Estimated by a model fitted to DFT

Compound; Space group; System; Functional; Result
β-Si3N4; P63/m, no. 176; complex of gallium substituting for silicon and aluminum substituting for silicon; ML-predicted HSE06; association energy (energy released on pairing) for Al(Si)^{×} + Ga(Si)^{×} ⇌ (Al(Si)-Ga(Si))^{×} 0.31 eV
monoclinic HfO2; -; complex of interstitial hafnium and copper substituting for hafnium; ML-estimated HSE06; association energy (energy released on pairing) for Fermi energy at mid-gap 4.42 eV
3C-SiC; F-43m, no. 216; complex of platinum substituting for silicon and carbon on the silicon site; surrogate HSE06; association energy (energy released on pairing) for C(Si)^{×} + Pt(Si)^{×} ⇌ (C(Si)-Pt(Si))^{×} 0.41 eV
α-Al2O3; R-3c; Si on O's site next to Zn on Al's site; ML-predicted HSE06; association energy (energy released on pairing) for Si(O)^{••} + Zn(Al)′ ⇌ (Si(O)-Zn(Al))^{•} 1.75 eV
BN; F-43m; Si on N's site next to interstitial Na; estimated HSE06; association energy (energy released on pairing) for Si(N)^{•} + Na(i)^{•} ⇌ (Si(N)-Na(i))^{••} -0.25 eV
zinc-blende InP; F-43m; Mo on In's site next to Sc on In's site; estimated HSE06; association energy (energy released on pairing) for Mo(In)^{•} + Sc(In)^{×} ⇌ (Mo(In)-Sc(In))^{•} 0.05 eV
anatase TiO2; I41/amd, no. 141; complex of a titanium vacancy and tin substituting for titanium; surrogate HSE06; association energy (energy released on pairing) for neutral defects 0.28 eV
CuAu-I ordered InGaAs2; P-4m2; Al on In's site next to P on Ga's site, an ordered alloy; estimated HSE06; association energy (energy released on pairing) for neutral defects 0.07 eV
wurtzite GaN; P63mc; C on N's site next to Zr on Ga's site; ML-HSE06; association energy (energy released on pairing) for neutral defects 2.91 eV
C; Fd-3m; Ga on C's site next to interstitial Co; ML-HSE06; association energy (energy released on pairing) for Ga(C)′ + Co(i)^{•} ⇌ (Ga(C)-Co(i))^{×} 1.48 eV
InGaZnO4; P2/m; Al on Zn's site next to Y on Zn's site, an ordered alloy; surrogate HSE06; association energy (energy released on pairing) for Al(Zn)^{•} + Y(Zn)^{•} ⇌ (Al(Zn)-Y(Zn))^{••} -0.25 eV
alpha-quartz SiO2; P3221; C on O's site next to Nb on Si's site; surrogate HSE06; association energy (energy released on pairing) for C(O)^{×} + Nb(Si)^{×} ⇌ (C(O)-Nb(Si))^{×} 2.28 eV
zincblende SiGe; -; complex of lanthanum substituting for silicon and gold substituting for germanium, ordered alloy phase; estimated HSE06; association energy (energy released on pairing) for Au(Ge)^{×} + La(Si)^{•} ⇌ (Au(Ge)-La(Si))^{•} 1.29 eV
diamond cubic Si; Fd-3m, no. 227; complex of substitutional platinum and substitutional germanium; ML-estimated HSE06; association energy (energy released on pairing) for Ge(Si)^{×} + Pt(Si)^{••} ⇌ (Ge(Si)-Pt(Si))^{••} 0.01 eV
Ge-I; -; complex of the oxygen interstitial and substitutional sulfur; surrogate HSE06; association energy (energy released on pairing) for S(Ge)^{••} + O(i)^{×} ⇌ (S(Ge)-O(i))^{••} 0.46 eV
monoclinic ZrO2; -; complex of the nitrogen interstitial and titanium substituting for zirconium; estimated HSE06; association energy (energy released on pairing) for Ti(Zr)′ + N(i)′′ ⇌ (Ti(Zr)-N(i))′′′ -0.07 eV
beta-Ga2O3; C2/m, no. 12; complex of chlorine substituting for oxygen and carbon substituting for gallium; estimated HSE06; association energy (energy released on pairing) for Fermi energy at the conduction band edge 0.98 eV
cubic Y2O3; Ia-3, no. 206; complex of silicon substituting for yttrium and nickel substituting for yttrium; surrogate HSE06; association energy (energy released on pairing) for Ni(Y)′ + Si(Y)′ ⇌ (Ni(Y)-Si(Y))′′ 0.9 eV
hafnium zirconium oxide (HfZrO4); Pc, no. 7; complex of strontium substituting for hafnium and beryllium substituting for hafnium, ordered alloy phase; ML-predicted HSE06; association energy (energy released on pairing) for Be(Hf)^{×} + Sr(Hf)^{×} ⇌ (Be(Hf)-Sr(Hf))^{×} 2.07 eV
rhombohedral LaAlO3; -; complex of the lithium interstitial and calcium substituting for lanthanum; ML-predicted HSE06; association energy (energy released on pairing) for Ca(La)′ + Li(i)^{•} ⇌ (Ca(La)-Li(i))^{×} 0.37 eV
zinc-blende ZnSe; F-43m; Mo on Zn's site next to interstitial Na; ML-predicted HSE06; association energy (energy released on pairing) for Fermi energy at the conduction band edge 0.64 eV
rutile SnO2; P42/mnm, no. 136; complex of the copper interstitial and niobium substituting for tin; ML-HSE06; association energy (energy released on pairing) for Nb(Sn)^{•} + Cu(i)^{••} ⇌ (Nb(Sn)-Cu(i))^{•••} -0.57 eV
rutile GeO2; P42/mnm, no. 136; complex of sulfur substituting for oxygen and calcium substituting for germanium; ML-HSE06; association energy (energy released on pairing) for Ca(Ge)^{×} + S(O)^{••} ⇌ (Ca(Ge)-S(O))^{••} 3.58 eV